Properties predicted by machine learning for real and hypothetical materials (not simulated directly):

Task: estimate the ML-r2SCAN result for SrBi2O4 (Fd-3m).
Answer: hole polaron stabilization energy 206 meV

Q: What does ML-r2SCAN give for BaCaNiH4 (P2_13)?
A: The hole polaron stabilization energy is 122 meV.

Task: estimate the ML-r2SCAN result for Ra3NpIrO6 (R-3c).
Answer: hole polaron stabilization energy 175 meV

Task: estimate the ML-r2SCAN result for stannite Ag2CdSnS4.
Answer: hole polaron stabilization energy 23.2 meV

Task: estimate the ML-r2SCAN result for BiGa3(BO3)4 (R32).
Answer: hole polaron stabilization energy 301 meV

Q: What does ML-r2SCAN give for Ag2PbSiS4 (Pmn2_1)?
A: The hole polaron stabilization energy is 48 meV.

Task: estimate the ML-r2SCAN result for Ba18GaBi2N15 (P1).
Answer: hole polaron stabilization energy 100 meV

Task: estimate the ML-r2SCAN+rVV10 and r2SCAN result for BiGa2Te4 (P4/nnc).
Answer: hole polaron stabilization energy 12.5 meV

Q: What does ML-r2SCAN+rVV10 and r2SCAN give for Sr6TeSe3S2 (C2/m)?
A: The hole polaron stabilization energy is 58 meV.

Task: estimate the ML-r2SCAN result for Pr2O2Se (I4/mmm).
Answer: hole polaron stabilization energy 103 meV

Q: What does ML-r2SCAN+rVV10 and r2SCAN give for dipotassium selenide (Fm-3m)?
A: The hole polaron stabilization energy is 173 meV.

Task: estimate the ML-r2SCAN result for CsSb4O6I (P6/mmm).
Answer: hole polaron stabilization energy 125 meV